Output of a DFT surrogate for materials that may not exist (not simulated directly).

- cubic Ta4ON3 [Pm-3m], neutral Ta-site vacancy, under tantalum-rich conditions: ML-DFT-r2SCAN defect formation enthalpy ΔH_f -0.78 eV
- cubic CaC2 [Fm-3m], neutral C-site vacancy, under carbon-rich conditions: ML-DFT-r2SCAN defect formation enthalpy ΔH_f 1.78 eV
- tetragonal MgRu2Ir3 [P4/mmm], neutral Mg-site vacancy, under magnesium-rich conditions: ML-DFT-r2SCAN defect formation enthalpy ΔH_f 2.66 eV
- trigonal Cr3GaCN [P-3m1], neutral N-site vacancy, under nitrogen-rich conditions: ML-DFT-r2SCAN defect formation enthalpy ΔH_f 2.08 eV
- trigonal HfTiAlN [P-3m1], neutral N-site vacancy, under nitrogen-rich conditions: ML-DFT-r2SCAN defect formation enthalpy ΔH_f 4.72 eV
- hexagonal Ba4Mg3Ga16Pd [P6/mmm], neutral Mg-site vacancy, under magnesium-rich conditions: ML-DFT-r2SCAN defect formation enthalpy ΔH_f 0.79 eV
- tetragonal Ir2ZnSi [P4/mmm], neutral Si-site vacancy, under silicon-rich conditions: ML-DFT-r2SCAN defect formation enthalpy ΔH_f 0.46 eV
- cubic Ag2Pt2O7 [Fd-3m], neutral O-site vacancy, under oxygen-rich conditions: ML-DFT-r2SCAN defect formation enthalpy ΔH_f 0.75 eV
- orthorhombic ErRuIr [Imma], neutral Er-site vacancy, under erbium-rich conditions: ML-DFT-r2SCAN defect formation enthalpy ΔH_f 4.13 eV
- MgAlON [Pca21], neutral Al vacancy, Al-rich: ML-DFT-r2SCAN defect formation enthalpy ΔH_f 9.94 eV
- tetragonal OsAl3 [I4/mmm], neutral Os-site vacancy, under osmium-rich conditions: ML-DFT-r2SCAN defect formation enthalpy ΔH_f 2.86 eV
- cubic MgZrRhPt [F-43m], neutral Zr-site vacancy, under zirconium-rich conditions: ML-DFT-r2SCAN defect formation enthalpy ΔH_f 2.55 eV
- LaAg5 [P6/mmm], neutral La vacancy, La-rich: ML-DFT-r2SCAN defect formation enthalpy ΔH_f 2.66 eV
- Al2GeTe [I-42d], neutral Te vacancy, Te-rich: ML-DFT-r2SCAN defect formation enthalpy ΔH_f 3.97 eV
- orthorhombic CuBi6S9 [Pcca], neutral Cu-site vacancy, under copper-rich conditions: ML-r2SCAN+rVV10 defect formation enthalpy ΔH_f 0.34 eV
- TiZr3CN3 [Pm-3m], neutral N vacancy, N-rich: ML-DFT-r2SCAN defect formation enthalpy ΔH_f 3.30 eV
- monoclinic Cs2TlErBr6 [P21/c], neutral Br-site vacancy, under bromine-rich conditions: ML-r2SCAN+rVV10 defect formation enthalpy ΔH_f 3.74 eV
- Zr2Tc7C14 [Ama2], neutral C vacancy, C-rich: ML-DFT-r2SCAN defect formation enthalpy ΔH_f 0.27 eV
- tetragonal Mg5Sc5Zn6Ir2 [I4/mmm], neutral Zn-site vacancy, under zinc-rich conditions: ML-DFT-r2SCAN defect formation enthalpy ΔH_f 0.90 eV
- monoclinic ordered SmDyMo0.5W0.5O6 [Cc], neutral Sm-site vacancy, under samarium-rich conditions: ML-DFT-r2SCAN defect formation enthalpy ΔH_f 13.24 eV
- monoclinic Ba2La2N3 [C2/m], neutral N-site vacancy, under nitrogen-rich conditions: ML-DFT-r2SCAN defect formation enthalpy ΔH_f 2.51 eV
- cubic AuCu [Pm-3m], neutral Cu-site vacancy, under copper-rich conditions: ML-DFT-r2SCAN defect formation enthalpy ΔH_f 0.40 eV
- SrCa2Ge6 [P6/mmm], neutral Ge vacancy, Ge-rich: ML-DFT-r2SCAN defect formation enthalpy ΔH_f -0.28 eV
- orthorhombic CaNiGe [Pnma], neutral Ni-site vacancy, under nickel-rich conditions: ML-DFT-r2SCAN defect formation enthalpy ΔH_f 1.05 eV